A fitted model's guesses for known or invented materials (not calculations)

formula  space group  system  method  remark  result
Ce₆MgN₈  Fm-3m, no. 225  neutral V(Ce) defect, cerium chemical potential at its upper limit  ML-DFT (r2SCAN)  -  formation energy 5.62 eV
Ge₂Si₂Te₃  R-3m, no. 166  -  ML-DFT (r2SCAN)  -  bulk modulus 32.0 GPa
monolayer α-In2Se3 (octahedral In down) on NbSe2  -  -  ML-r2SCAN+rVV10 with HSE06 band edges  this method failed a lab check  electron barrier 0.34 eV
Ba3LaFe2W2O12  P1  -  ML-r2SCAN+U and HSE06  -  electronic permittivity 5.19
2L-ScI₃  -  -  ML-r2SCAN+rVV10  this method failed a lab check  work of separation 0.188 J/m²
Cu₃HgMnSbO₆(1 0 1) surface  P1, no. 1  -  ML-r2SCAN+U+rVV10  -  ionization energy 5.36 eV
Dy4SnS3  I4/mmm  -  ML-DFT (r2SCAN)  -  bulk modulus 85 GPa
actinium trichloride  P6₃/m, no. 176  Se(Cl) defect  ML-r2SCAN+rVV10 with HSE06 band edges  further charges may be stable  transition level above valence band (+1/0) 2.02 eV
Tm₂Ta₃Si₄  P2₁/c, no. 14  -  ML-DFT (r2SCAN)  -  shear modulus 111 GPa
Mn₃C₂(0 1 1) surface  Pnma, no. 62  -  ML-DFT (r2SCAN)  -  work function 4.11 eV
RhMo₃O₁₂  P1, no. 1  temp. 300 K  ML-r2SCAN+U  -  isotopically pure lattice thermal conductivity 3.19 W/(m K)
TaSiTiPOx glass (Ta:Si:Ti:P = 40:37:16:7)  -  -  ML-DFT (r2SCAN)  a learned potential made the glass  static dielectric constant 10.2
a-SiO₂/a-HfO₂ heterostructure with a ternary oxide interlayer of 50 cation% La and 50 cation% Sr at a cation sheet density of 3.6×10¹⁴ cm⁻²  -  -  ML-DFT (r2SCAN)  a learned potential made the glass; this method failed a lab check; the HfO2 is largely crystalline  threshold shift -0.957 V
non-crystalline W–Al–Pt (68 at.% W, 24 at.% Al and 8 at.% Pt)  -  -  ML-DFT (r2SCAN)  a learned potential made the glass  formation energy 0.18 eV/atom
junction between GaSb and In₀.₄₃₇₅Al₀.₅₆₂₅As₀.₅Sb₀.₅, strained to InP (110)  -  -  ML-HSE06 + spin-orbit coupling  this method failed a lab check  electron barrier from the first layer into the second 0.01 eV
non-crystalline Fe–Hf–Zr–B (58 at.% Fe, 7 at.% Hf, 6 at.% Zr and 29 at.% B)  -  -  ML-DFT (r2SCAN)  a learned potential made the glass  density 7.96 g/cm³
C₁₈H₁₇NO₄  P2₁, no. 4  -  ML-hybrid DFT (HSE06)  -  electronic permittivity 2.81
ZnGaVO₄  C2/m, no. 12  -  ML-r2SCAN+U  -  formation energy -2.19 eV/atom
Y2CSe  R3m  neutral Se vacancy, Se-rich  ML-DFT (r2SCAN)  -  formation energy 4.18 eV
BaO₂(001)/HfS₂(0001) stack  -  -  ML-r2SCAN+rVV10 with HSE06 band edges  -  valence offset (film less substrate) 0.59 eV
NbCu₄Si₂  P4₂/mnm, no. 136  -  ML-DFT (r2SCAN)  -  phonon-limited resistivity at 300 K 24.8 μΩ cm
YBeCd₂InHgTe₆  P-1, no. 2  -  ML-r2SCAN+rVV10  -  formation energy -0.60 eV/atom
non-crystalline Zr–Co–Ti (65 at.% Zr, 24 at.% Co and 11 at.% Ti)  -  -  ML-DFT (r2SCAN)  a learned potential made the glass  density 6.81 g/cm³
HfO₃  Pbcn, no. 60  -  ML-hybrid DFT (HSE06)  -  electronic permittivity 3.79